Approximate values from a learned model for real and hypothetical materials (not simulated directly)

ML-r²SCAN run on Sr3Cd2As2Se2 [R-3m], (01-15) surface finished: IP = 3.88 eV
ML-r²SCAN+rVV10 run on (22-49) FrPaF6 surface [R-3, rhombohedral] finished: IP = 8.97 eV
ML-r²SCAN+U run on LiNb3O8 [P21/c], (012) surface finished: IP = 8.22 eV
ML-r²SCAN+rVV10 run on K2Tl4O7 [P-31m], (10-12) surface finished: IP = 5.46 eV
ML-r²SCAN run on (10-10) RbSiAsTe surface [P6_3mc, hexagonal] finished: IP = 3.73 eV
ML-r²SCAN+rVV10 run on (001) Cs3BN2 surface [Immm, orthorhombic] finished: IP = 1.51 eV
ML-r²SCAN+rVV10 run on (001) IrOBr surface [Pmmn, orthorhombic] finished: IP = 5.28 eV
ML-r²SCAN+rVV10 run on (110) NaSr2ReO6 surface [P4_2/mmc, tetragonal] finished: IP = 4.77 eV
ML-r²SCAN+rVV10 run on AcN (actinium nitride) [P6_3/mmc, hexagonal], (0001) face finished: IP = 2.74 eV
ML-r²SCAN run on (130) HfTiTa4O8N4 surface [C2/m, monoclinic] finished: IP = 6.27 eV
ML-r²SCAN+U run on Cr4FeAgS2O18 [Imm2], (011) surface finished: IP = 7.48 eV
ML-r²SCAN run on (010) Y2MnFeS6 surface [P2_1/c, monoclinic] finished: IP = 5.77 eV